Learned estimates of DFT results for known or invented materials (not simulated directly).

| Compound | Functional | Electron barrier [eV] |
|---|---|---|
| Ti (0001) in contact with Al-terminated LiAlO$_2$ (101) (γ-LiAlO2 structure) | ML-r2SCAN+rVV10 with HSE06 band edges | 2.33 |
| Fe (110) in contact with AlN (10−10) (wurtzite structure) | ML-r2SCAN+rVV10 with HSE06 band edges | 2.87 |
| Os (0001) in contact with BaSO$_4$ (001) (baryte structure) | ML-r2SCAN+rVV10 with HSE06 band edges | 4.29 |
| Pt (001) in contact with LiGaO$_2$ (100) (β-NaFeO2 structure) | ML-r2SCAN+rVV10 with HSE06 band edges | 2.23 |
| Ir (001) in contact with AlF$_3$ (11−20) (rhombohedral trifluoride structure) | ML-r2SCAN+rVV10 with HSE06 band edges | 2.74 |
| Li (110) in contact with GaN (10−10) (wurtzite structure) | ML-r2SCAN+rVV10 with HSE06 band edges | 1.14 |
| Pt$_3$Sn (111) in contact with B$_2$O$_3$ (01−11) (trigonal boria structure) | ML-r2SCAN+rVV10 with HSE06 band edges | 3.78 |
| Cu(111) on La2SiO5(−101) (X1 oxyorthosilicate structure) | ML-r2SCAN+rVV10 with HSE06 band edges | 2.84 |
| Cu3Au(111) on MoO3(100) (molybdite structure) | ML-r2SCAN+rVV10 with HSE06 band edges | 0.38 |
| Na(110) on ZnF2(100) (rutile structure) | ML-r2SCAN+rVV10 with HSE06 band edges | 0.28 |
| TiN (001) in contact with Pb-terminated PbTiO$_3$ (100) (tetragonal perovskite structure) | ML-r2SCAN+rVV10 with HSE06 band edges | 0.48 |
| Co (0001) in contact with Ga$_2$O$_3$ (100) (β-gallia structure) | ML-r2SCAN+rVV10 with HSE06 band edges | 0.54 |
| Zn (0001) in contact with LiTaO$_3$ (10−10) (lithium niobate structure) | ML-r2SCAN+rVV10 with HSE06 band edges | 0.93 |
| Ta(110) on ZnGa2O4(001) (spinel structure) | ML-r2SCAN+rVV10 with HSE06 band edges | 0.31 |
| CuPd(110) on CaSnO3(001) (orthorhombic perovskite structure) | ML-r2SCAN+rVV10 with HSE06 band edges | 1.12 |
| RuAl (110) in contact with CaTiO$_3$ (001) (orthorhombic perovskite structure) | ML-r2SCAN+rVV10 with HSE06 band edges | 0.22 |
| Ru (0001) in contact with LiTaO$_3$ (11−20) (lithium niobate structure) | ML-r2SCAN+rVV10 with HSE06 band edges | 1.68 |
| Co (0001) in contact with ZnO (10−10) (wurtzite structure) | ML-r2SCAN+rVV10 with HSE06 band edges | 0.14 |
| Ni(111) on Bi2O3(−101) (bismite structure) | ML-r2SCAN+rVV10 with HSE06 band edges | 1.53 |
| Ru (0001) in contact with YF$_3$ (111) (β-YF3 structure) | ML-r2SCAN+rVV10 with HSE06 band edges | 4.17 |
| Cd(0001) on Si2N2O(110) (sinoite structure) | ML-r2SCAN+rVV10 with HSE06 band edges | 4.12 |
| CuZn (110) in contact with Nb$_2$O$_5$ (110) (B-type pentoxide structure) | ML-r2SCAN+rVV10 with HSE06 band edges | 0.95 |
| Ir(111) on Ca-ended CaSnO3(010) (orthorhombic perovskite structure) | ML-r2SCAN+rVV10 with HSE06 band edges | 1.00 |
| W (110) in contact with LiF (001) (rock salt structure) | ML-r2SCAN+rVV10 with HSE06 band edges | 5.97 |